These calculated values have been blurred a little, so none is exact.

Density functional theory with approximate r2SCAN puts the work per unit area to separate the interface without relaxation for crystalline Nb3Rh deposited on a-ZrO2, with 2 O/nm² at the interface (remark: a learned potential made the glass) at about 4.09 J m-2.
As for monolayer WSi2N4 on TaSe2, the energy per unit area to separate the interface into unrelaxed slabs with approximate r²SCAN+rVV10 comes out at 0.7 J m-2.
Next is crystalline TaZrN2 deposited on a-Al2O3, with 4.5 O/nm² at the interface (remark: a learned potential made the glass), where approximate r2SCAN puts the work per unit area to separate the interface without relaxation at 4.4 J m-2.
What does approximate r2SCAN give for the work per unit area to separate the interface without relaxation of Ir3Ni deposited on a-HfO2 (remark: a learned potential made the glass)? 1.8 J m-2.
If approximate r²SCAN+rVV10 is used for monolayer arsenene contacted by CoSi2(110) (remark: the sheet didn't stay whole), the resulting energy per unit area to separate the interface into unrelaxed slabs is 1.64 J m-2.
For AlCd on amorphous Al2O3 (remark: a learned potential made the glass), we find the approximate r2SCAN work per unit area to separate the interface without relaxation to be 1.11 J m-2.
Result for Mo3Ta deposited on a-Al2O3 (remark: a learned potential made the glass), approximate r2SCAN level, work per unit area to separate the interface without relaxation: 2.3 J m-2.
The approximate r²SCAN+rVV10 number for the energy per unit area to separate the interface into unrelaxed slabs of monolayer BiOCl contacted by Mo(100) is 1.15 J m-2.
If approximate r2SCAN is used for Lu3Pd deposited on a-HfO2 (remark: a learned potential made the glass), the resulting work per unit area to separate the interface without relaxation is 3.6 J m-2.
[approximate r2SCAN] The work per unit area to separate the interface without relaxation for crystalline MoZrN2 deposited on a-HfO2, with 4.5 O/nm² at the interface (remark: a learned potential made the glass) is 5.0 J m-2.
With exchange and correlation described by approximate r2SCAN, the work per unit area to separate the interface without relaxation for crystalline Ru3Ti on amorphous ZrO2 with 4.5 O/nm² between them (remark: a learned potential made the glass) is about 3.6 J m-2.
Result for monolayer MoSSe (Se side down) contacted by NbSe2, approximate r²SCAN+rVV10 level, energy per unit area to separate the interface into unrelaxed slabs: about 0.46 J m-2.
